{"compound": "Sc2SrTe4", "space_group": "Pnma, #62", "system": "(201) slab", "method": "ML-DFT-r2SCAN", "ΔE_O* (r2SCAN) [eV]": -0.13}
{"compound": "calcium hafnium oxide", "space_group": "R-3, #148", "system": "Na incorporated on the Ca sublattice (Na_Ca)", "method": "ML-r2SCAN with HSE06 band edges", "remark": "further charges may be stable", "(0/-) defect level above the top of the valence band [eV]": 1.19}
{"compound": "Sc4AlAg3Pd2Se", "space_group": "R3m", "method": "ML-DFT-r2SCAN", "shear modulus [GPa]": 29.1}
{"compound": "Al0.875Ga0.125P0.1875Sb0.8125–In0.0625Al0.9375As0.375Sb0.625 heterointerface, strained to GaAs (001)", "method": "ML-HSE06 + SOC", "remark": "this method failed a lab check", "valence-band offset (Al0.875Ga0.125P0.1875Sb0.8125 minus In0.0625Al0.9375As0.375Sb0.625) [eV]": 0.14}
{"compound": "BaV(BO3)2", "space_group": "R-3", "system": "at 300 K", "method": "ML-r2SCAN+U", "κ_lat without phonon-isotope scattering [W/mK]": 3.6}
{"compound": "Pm-3m RbMnF3 (110) on P-4m2 AlInP2 (100) [zincblende (110)]", "method": "ML-r2SCAN+rVV10", "remark": "this method failed a lab check", "work of separation [J m⁻²]": 1.26}
{"compound": "Nb (110)/PbWO4 (001) (scheelite type) interface", "method": "ML-r2SCAN+rVV10 with HSE06 band edges", "n-type Schottky barrier [eV]": 1.23}
{"compound": "crystalline Ta3Sr/a-HfSiO4 interface, interfacial oxygen 7 nm⁻²", "method": "ML-DFT-r2SCAN", "remark": "a learned potential made the glass; this method failed a lab check", "effective work function [eV]": 3.61}